Estimates, from a fitted model

Under ambient conditions, La0.9Sr1.1MnO4 (I4/mmm) has an ML-estimated lattice parameter c of 21.32 Å.
Under ambient conditions, CaK3Cl5 (P41) has an ML-estimated lattice parameter c of 12.00 Å.
Under ambient conditions, La6Pd(GeSe7)2 (P63) has an ML-estimated lattice parameter c of 4.989 Å.